# Approximate values from a learned model for materials that may not exist (not first-principles results)

With ML-r²SCAN+U+rVV10 and HSE06, we obtain for MoBr4 (P-1) an optical anisotropy Δn of 0.488.
Calculations on Mg2Ir5GeB2 (P4/mbm) with ML-r2SCAN meta-GGA yield a Poisson's ratio ν of 0.297.